* amorphous As60S40: ML-r2SCAN+D3 (remark: a learned potential made the glass) E_form 0.0 eV/atom